compound	system	theory	heat of solution from its element [eV]
β-Co	isolated Au impurity	ML-r²SCAN	1.17